Machine-learning estimates, not calculations

| Compound | Method | Remark | Work of separation W_sep [J/m^2] |
|---|---|---|---|
| P6/mmm CoSn(10-10) on Pnma Ru4Si3(001) | estimated r²SCAN+rVV10 | - | 4.29 |
| film of P6_3/mmc Be(0001) on Pm-3m LaB6(111) | estimated r²SCAN+rVV10 | - | 2.33 |
| film of P6_3/mmc AgCoO2(0001) on P-3m1 SrMg2Sb2(0001) | estimated r²SCAN+rVV10 | - | 1.96 |
| film of Pm-3m KMgH3(110) on Fm-3m K2Te(110) | estimated r²SCAN+rVV10 | - | 0.5 |
| film of C2/m NbTe2(20-1) on Fm-3m BaF2(110) | estimated r²SCAN+rVV10 | this method failed a lab check: work of separation | 0.26 |
| film of Pm-3m Na3OCl(100) on R-3m Bi2Te3(0001) | estimated r²SCAN+rVV10 | - | 0.38 |
| Pm-3m YZn(110) on P4/mcc NbTe4(100) | estimated r²SCAN+rVV10 | - | 1.79 |
| film of Pm-3m ThTe(110) on Pm-3m HfIr3(100) | estimated r²SCAN+rVV10 | - | 4.14 |
| R3m MoS2(0001) on P63/mmc AgAlO2(10-10) | estimated r²SCAN+rVV10 | - | 0.43 |
| film of Fddd TiSi2(111) on Fm-3m RbI(100) | estimated r²SCAN+rVV10 | this method failed a lab check: work of separation | 0.3 |
| film of P4/nmm BiOI(001) on P-3m1 La2O3(0001) | estimated r²SCAN+rVV10 | - | 0.27 |
| film of Pm-3m TiRu(100) on I4_1/a ZrGeO4(001) | estimated r²SCAN+rVV10 | this method failed a lab check: work of separation | 3.46 |
| film of Fddd TiSi2(010) on Cmc2_1 Mg2PN3(100) | estimated r²SCAN+rVV10 | this method failed a lab check: work of separation | 1.17 |
| film of Fm-3m Ca(100) on R-3m NaErS2(10-14) | estimated r²SCAN+rVV10 | this method failed a lab check: work of separation | 1.24 |
| R-3m RbLaO2(10-14) on P-3m1 CaMg2As2(0001) | estimated r²SCAN+rVV10 | - | 0.86 |
| film of Pm-3m TiRu(100) on Im-3m Nb(110) | estimated r²SCAN+rVV10 | - | 4.88 |
| film of P6_3/mmc Zr(0001) on P-6m2 ZrTe(10-10) | estimated r²SCAN+rVV10 | - | 2.31 |
| film of Im-3m Nb(110) on P2_1/c La2Si2O7(011) | estimated r²SCAN+rVV10 | this method failed a lab check: work of separation | 1.33 |
| Fd-3m LaNi2(100) on Fm-3m Li3Sb(100) | estimated r²SCAN+rVV10 | this method failed a lab check: work of separation | 1.6 |
| P4/mbm Hf3Si2(110) on Im-3m W(110) | estimated r²SCAN+rVV10 | - | 5.3 |
| film of I4/m Zr5Te4(100) on Pa-3 PdSb2(110) | estimated r²SCAN+rVV10 | - | 1.33 |
| Fd-3m Bi2Ir2O7(100) on Fm-3m VN(100) | estimated r²SCAN+rVV10 | - | 1.49 |
| film of Pnnm NiSb2(010) on I4/mmm La2BiO2(101) | estimated r²SCAN+rVV10 | - | 0.95 |
| film of P6/mmm YCu5(0001) on P4_2/mnm TaO2(100) | estimated r²SCAN+rVV10 | - | 2.04 |